crystal	symmetry	method	result
RaSrB3SbO10	C2	ML-DFT-r2SCAN	high-frequency dielectric constant 3.01
TiZnFe₃Rh₃O₁₂	C2/m	ML-DFT-r2SCAN	r2SCAN-calculated ε_inf 7.52
Na₂TiNSi₂O₈(PO₄)	Cc	ML-PBE0	high-frequency dielectric constant 2.58
K₈Cr₃Te₄Mo₉O₄₈	P1	ML-DFT-r2SCAN	high-frequency dielectric constant 3.71
Ba₉Ge₃S₁₀O₅	Fmm2	ML-DFT-HSE06	high-frequency dielectric constant 4.31
LiMnF₄·H₂O	Pnma	ML-r2SCAN+U and HSE06	high-frequency dielectric constant 2.30
C₁₄H₇NaO₈	P1̄	ML-DFT-HSE06	high-frequency dielectric constant 2.94
Hf2Si2Mo3O17	P1	ML-HSE06, on the structure from r2SCAN	high-frequency dielectric constant 3.27
Li2AcAlS4	P3121	ML-DFT-HSE06	high-frequency dielectric constant 4.52
Y₃MnGaS₇	P6₃	ML-r2SCAN and HSE06	high-frequency dielectric constant 6.40
CaZnHf2N4	Cmcm	ML-DFT-r2SCAN	r2SCAN-calculated ε_inf 8.02
RaZr₂O₅	C2/m	ML-DFT-HSE06	high-frequency dielectric constant 3.94
Cu₁₀Bi₅Sb₅S₁₂O₈	P1̄	ML-r2SCAN and r2SCAN+rVV10	high-frequency dielectric constant 10.8
CdMnTeO₆	P4̄2₁m	ML-DFT-HSE06	high-frequency dielectric constant 4.89
barium nickel tantalate	P3̄m1	ML-DFT-HSE06	high-frequency dielectric constant 4.31
barium thioaluminate	Cccm	ML-DFT-HSE06	high-frequency dielectric constant 4.02